LaGa₀.₇₅Sc₀.₂₅O₃–LaGa₀.₅In₀.₅O₃ heterointerface, pseudomorphic on KTa₀.₂₅Nb₀.₇₅O₃(001); an ML model of a dielectric-dependent hybrid+SOC (remark: this method failed a lab check); valence band offset ΔEv (positive if lower in LaGa₀.₅In₀.₅O₃): 0.02 eV